# Approximate values from a learned model for materials that may not exist (not simulated directly)

GaSb (F-43m), native Ga interstitial (Ga(i))
functional: ML-HSE06 hybrid DFT
remark: further charges may be stable
(+1/0) thermodynamic transition level above the valence band edge: 0.90 eV

Zn4SeS3 (P-43m), Al on Zn's site
functional: ML-HSE06 hybrid DFT
remark: further charges may be stable
(+1/0) thermodynamic transition level above the valence band edge: 3.01 eV

Y7V8AsO32 (I-4), V on As's site
functional: ML-HSE06 hybrid DFT
remark: further charges may be stable
(+1/0) thermodynamic transition level above the valence band edge: 1.50 eV

La2MgZnTe5 (Cmc21), substitutional Zr impurity at the La site (Zr(La))
functional: ML-HSE06 hybrid DFT
remark: further charges may be stable
(+1/0) thermodynamic transition level above the valence band edge: 0.96 eV